Surrogate-model predictions

When hexagonal Zr<sub>3</sub>Al<sub>3</sub>C<sub>5</sub>(0001)/cubic Co<sub>2</sub>MnSi(111) is calculated with estimated r²SCAN+rVV10, the ideal work of separation (W<sub>sep</sub>) is 3.42 J m-2.
When cubic ZrO<sub>2</sub>(111)/rhombohedral MgB<sub>9</sub>N(0001) is calculated with estimated r²SCAN+rVV10, the ideal work of separation (W<sub>sep</sub>) is 1.34 J m-2.